Calculated results with some random noise added

approximate HSE run on h-BN (P63/mmc), O on N's site next to O on N's site finished: transition level above valence band (+1/0) = 3.44 eV
approximate HSE run on β-Si3N4 (P63/m), C on N's site next to interstitial H finished: binding energy (positive if they attract) (Fermi level at the conduction band's bottom) = -0.51 eV
approximate HSE run on α-Al2O3, zirconium-on-aluminum substitution paired with a germanium-on-aluminum substitution finished: binding energy (positive if they attract) (between neutral defects) = 1.82 eV
approximate HSE run on GaN (gallium nitride), gallium vacancy paired with a silicon-on-gallium substitution finished: binding energy (positive if they attract) (between neutral defects) = 2.57 eV
approximate HSE run on low quartz (SiO2), silicon vacancy paired with a fluorine-on-oxygen substitution finished: transition level above valence band (+1/0) = 2.6 eV
approximate HSE run on m-ZrO2, niobium-on-zirconium substitution paired with a carbon-on-oxygen substitution (remark: C_O–Nb_Zr(+7) may not be converged; C_O(+6) may not be converged) finished: binding energy (positive if they attract) (C_O(+6) + Nb_Zr(+1) → C_O–Nb_Zr(+7)) = -0.8 eV
approximate HSE run on monoclinic HfO2 (P21/c), C on O's site next to a vacancy of O finished: transition level above valence band (-1/-2) = 4.76 eV
approximate r²SCAN run on ZnTe (zinc telluride), interstitial chromium diffusion, net charge 0, unpaired electrons: 4 (remark: The search reached its limit of time before it had tried every likely hop, so a lower path is likelier than usual; In r2SCAN, at the highest saddle, a mostly filled level lies 0.15 eV above the host's conduction edge, so with that method's gap the defect may not hold this charge there; The lowest form's or the saddle's largest moves, in the smaller cell and then in HSE06, add up to over 0.8 Å, so HSE06's value is less sure) finished: migration barrier (in all three dimensions) = 0.78 eV
approximate HSE run on beta-Ga2O3, germanium-on-gallium substitution paired with a germanium-on-gallium substitution finished: binding energy (positive if they attract) (Ge_Ga(+1) + Ge_Ga(+1) → Ge_Ga–Ge_Ga(+2)) = -0.29 eV
approximate HSE run on HfZrO4 (Pc), C on O's site next to Ti on Hf's site, an ordered alloy (remark: some electrons of C_O–Ti_Hf(-3) may be the host's own) finished: transition level above valence band (-2/-3) = 4.77 eV
approximate HSE run on 2H-WSe2 (P63/mmc), hydrogen interstitial paired with a nitrogen-on-selenium substitution finished: binding energy (positive if they attract) (N_Se(-1) + H_i(+1) → N_Se–H_i(0)) = 2.22 eV
approximate HSE run on GaP (gallium phosphide), phosphorus vacancy paired with an oxygen-on-phosphorus substitution (remark: O_P–v_P(-1) can rearrange into a lower defect; the host may rearrange around O_P–v_P(-1); O_P–v_P(-2) can rearrange into a lower defect; O_P–v_P can rearrange into a lower defect) finished: transition level above valence band (-1/-2) = 2.28 eV
approximate HSE run on zinc-blende InP (F-43m), Mg on In's site next to Zn on In's site finished: transition level above valence band (0/-2) = 0.59 eV
approximate HSE run on rhombohedral LaAlO3 (R-3c), Sr on La's site next to a vacancy of La (remark: Sr_La–v_La(+1) has rearranged away from the named sites; the host may rearrange around Sr_La–v_La(+1); a lower state of Sr_La–v_La(+1) may be missing; Sr_La–v_La(0) has rearranged away from the named sites; the host may rearrange around Sr_La–v_La(0)) finished: transition level above valence band (+1/0) = 0.47 eV
approximate HSE run on diamond (C), oxygen on a lattice site paired with boron on a lattice site finished: binding energy (positive if they attract) (B_C(-1) + O_C(+1) → B_C–O_C(0)) = 2.77 eV
approximate HSE run on Ge, hydrogen interstitial paired with a single vacancy finished: binding energy (positive if they attract) (v_Ge(-1) + H_i(-1) → v_Ge–H_i(-2)) = 2.26 eV
approximate HSE run on Si, fluorine interstitial paired with antimony on a lattice site finished: binding energy (positive if they attract) (between neutral defects) = 0.96 eV
approximate HSE run on GaAs (gallium arsenide), beryllium-on-gallium substitution paired with arsenic on the gallium site finished: binding energy (positive if they attract) (As_Ga(+1) + Be_Ga(-1) → As_Ga–Be_Ga(0)) = 0.63 eV
approximate HSE run on 2H-MoS2, hydrogen interstitial paired with the sulfur vacancy finished: binding energy (positive if they attract) (v_S(0) + H_i(+1) → v_S–H_i(+1)) = 0.65 eV
approximate HSE run on cuprite Cu2O, hydrogen interstitial paired with a magnesium-on-copper substitution (remark: the host may rearrange around Mg_Cu–H_i(+1); the host may rearrange around Mg_Cu–H_i(0)) finished: transition level above valence band (+1/0) = 0.48 eV
approximate HSE run on bixbyite In2O3 (Ia-3), Hf on In's site next to interstitial O finished: transition level above valence band (+1/-1) = 2.5 eV
approximate HSE run on wurtzite AlN (P63mc), Zn on Al's site next to a vacancy of Al (remark: Zn_Al–v_Al can rearrange into a lower defect; v_Al can rearrange into a lower defect) finished: binding energy (positive if they attract) (Zn_Al(-1) + v_Al(-2) → Zn_Al–v_Al(-3)) = -0.75 eV
approximate HSE run on hexagonal La2O3, germanium-on-lanthanum substitution paired with a fluorine-on-oxygen substitution finished: binding energy (positive if they attract) (Fermi level at the host's own trapped hole's level) = 0.39 eV
approximate HSE run on 4H-SiC (P63mc), carbon vacancy paired with a chlorine-on-carbon substitution finished: transition level above valence band (+3/+2) = 0.92 eV
approximate HSE run on α-BeO, hydrogen interstitial paired with a boron-on-beryllium substitution finished: binding energy (positive if they attract) (B_Be(+1) + H_i(+1) → B_Be–H_i(+2)) = -0.87 eV
approximate HSE run on cubic Sc2O3 (Ia-3), zirconium-on-scandium substitution paired with a nitrogen-on-oxygen substitution finished: transition level below conduction band (0/-2) = -0.01 eV
approximate HSE run on InGaZnO4 (indium gallium zinc oxide) (P2/m), zinc on the gallium site paired with a nitrogen-on-oxygen substitution, an ordered alloy (remark: the host may rearrange around N_O–Zn_Ga(+2)) finished: binding energy (positive if they attract) (Fermi level at mid-gap) = -0.07 eV
approximate HSE run on anatase (TiO2), magnesium-on-titanium substitution paired with a fluorine-on-oxygen substitution (remark: the host may rearrange around F_O–Mg_Ti(+1); the host may rearrange around Mg_Ti(+2)) finished: binding energy (positive if they attract) (Fermi level at the host's own trapped hole's level) = -0.18 eV
approximate HSE run on cubic CaF2, fluorine vacancy paired with the calcium vacancy finished: binding energy (positive if they attract) (v_Ca(-1) + v_F(+1) → v_Ca–v_F(0)) = 0.93 eV
approximate HSE run on AlAs (F-43m), vanadium migration by the interstitial mechanism, zinc-blende, charge 0, unpaired electrons: 5 finished: migration barrier (in all three dimensions) = 1.14 eV